Machine-learning estimates, not calculations

Formula & Theory & Remark & Work of separation [J/m²] \\
\hline
orthorhombic ZrPtGe (001) on top of tetragonal K2MgH4 (001) & ML-estimated r²SCAN+rVV10 & this method failed a lab check: work of separation & 1 \\
Fm-3m La(100) on Pnma Ir3Si4(100) & ML-estimated r²SCAN+rVV10 & - & 3.2 \\
rhombohedral Ba3As2O8 (0001) on top of hexagonal BN (0001) & ML-estimated r²SCAN+rVV10 & - & 0.4 \\
γ′-Cu3Al (021) on top of hexagonal CaAgAs (10-10) & ML-estimated r²SCAN+rVV10 & this method failed a lab check: work of separation & 2.1 \\
bcc Ta (100) on top of cubic MgAg (111) & ML-estimated r²SCAN+rVV10 & - & 3 \\
orthorhombic W2C (010) on top of hexagonal Tm (0001) & ML-estimated r²SCAN+rVV10 & - & 4.4 \\
hexagonal Hf (10-10) on top of orthorhombic Ag3PSe4 (010) & ML-estimated r²SCAN+rVV10 & this method failed a lab check: work of separation & 2.9 \\
bcc Cs (110) on top of tetragonal Mo3B2 (201) & ML-estimated r²SCAN+rVV10 & - & 1 \\
monoclinic CoGe (110) on top of hexagonal PdTe (10-10) & ML-estimated r²SCAN+rVV10 & - & 1.9 \\
orthorhombic YSi (010) on top of hexagonal AlB2 (0001) & ML-estimated r²SCAN+rVV10 & - & 2.7 \\
monoclinic Ir4Si5 (001) on top of orthorhombic Pt2Ge3 (100) & ML-estimated r²SCAN+rVV10 & - & 3.5 \\
rhombohedral PdCoO2 (01-12) on top of hexagonal VB2 (10-11) & ML-estimated r²SCAN+rVV10 & - & 2.3 \\
Fe(110) on CeO2(111) (fluorite structure) & ML-estimated r²SCAN+rVV10 & this method failed a lab check: a work of adhesion's change between two substrates & 2.2 \\
tetragonal Sn (100) on top of tetragonal AgInSe2 (103) & ML-estimated r²SCAN+rVV10 & this method failed a lab check: work of separation & 0.7 \\
tetragonal MnGa (001) on top of cubic KCl (100) & ML-estimated r²SCAN+rVV10 & this method failed a lab check: work of separation & 0.4 \\
CsCl-type PrHg (100) on top of cubic LaZn (110) & ML-estimated r²SCAN+rVV10 & - & 1.9 \\
Fm-3m Ir(100) on P63/mmc Zr(0001) & ML-estimated r²SCAN+rVV10 & - & 6.8 \\
P63/mmc Ru2B3(10-12) on R-3m NaInS2(10-14) & ML-estimated r²SCAN+rVV10 & this method failed a lab check: work of separation & 1.3 \\
tetragonal CuMnAs (001) on top of hexagonal Ho (10-10) & ML-estimated r²SCAN+rVV10 & - & 3.1 \\
cubic CaSe (100) on top of tetragonal AlInP2 (001) [zincblende (100)] & ML-estimated r²SCAN+rVV10 & - & 0.9 \\
rhombohedral CuAlO2 (01-12) on top of ilmenite-type CaSnO3 (01-12) & ML-estimated r²SCAN+rVV10 & - & 1.3 \\
cementite-type Cr3C (010) on top of B2 ErMg (111) & ML-estimated r²SCAN+rVV10 & - & 3.8 \\
C15 YRh2 (111) on top of tetragonal CdAs2 (100) & ML-estimated r²SCAN+rVV10 & this method failed a lab check: work of separation & 3.1 \\
Pm-3m CoAl(110) on R3c BiFeO3(11-20) & ML-estimated r²SCAN+rVV10 & this method failed a lab check: work of separation & 2.6 \\